ML-r2SCAN gives a neutral Sr-site vacancy in SrZnC2O6 in C2/c, No. 15 (Sr-rich) a Δμ_tot of 1.93 Bohr magnetons.

ML-r2SCAN gives a neutral Sn-site vacancy in ZrSn in Pnma, No. 62 (Sn-rich) a Δμ_tot of 0.00 Bohr magnetons.